Crystal; Theory; Remark; Work of separation (WoS) [J m-2]
Cmme Pb2OClF(001) on C2/m Ga2O3(100); ML-r2SCAN+rVV10; this method failed a lab check; 0.6